Surrogate-model predictions

ML-estimated r²SCAN+rVV10 gives RbDyS$_2$(0001)/BaZnOS(011) a work of separation of 0.7 J/m^2. ML-estimated r²SCAN+rVV10 predicts that FeNi$_3$(110)/V$_3$Ge(110) has a work of separation of 5.33 J/m^2. ML-estimated r²SCAN+rVV10 predicts that Ir(110)/NdSF(001) (remark: this method failed a lab check: work of separation) has a work of separation of 2.18 J/m^2. ML-estimated r²SCAN+rVV10 predicts that CoB(001)/LaZn(110) has a work of separation of 3.59 J/m^2. ML-estimated r²SCAN+rVV10 predicts that a film of Zr(0001) on PtSi(210) (remark: this method has passed no lab check, and failed one on pairs that react) has a work of separation of 3.73 J/m^2. ML-estimated r²SCAN+rVV10 gives NiSi$_2$(111)/Ta$_3$AlC$_2$(0001) a work of separation of 3.86 J/m^2. ML-estimated r²SCAN+rVV10 gives WC(10$\bar{1}$1)/BaAg$_2$(011) a work of separation of 1.81 J/m^2. ML-estimated r²SCAN+rVV10 gives SrSn(001)/TiGa$_3$(001) a work of separation of 1.52 J/m^2. ML-estimated r²SCAN+rVV10 predicts that I4/mcm CuAl2(110) on Pm-3m LuPd(100) has a work of separation of 2.94 J/m^2. ML-estimated r²SCAN+rVV10 gives V$_3$S(100)/TaC(100) a work of separation of 2.93 J/m^2. ML-estimated r²SCAN+rVV10 predicts that Ba$_2$ZnAs$_2$(010)/CaO$_2$(001) has a work of separation of 0.9 J/m^2. ML-estimated r²SCAN+rVV10 gives ScB$_2$(11$\bar{2}$0)/ScRh$_3$(110) a work of separation of 4.95 J/m^2.